Estimated by a model fitted to DFT

We ran ML-estimated r2SCAN+rVV10 on kesterite Cu₂ZnSnS₄(100) covered by C15 YRh₂(100) (remark: this method failed a lab check: work of separation) and found that its work of separation is 3 J/m2.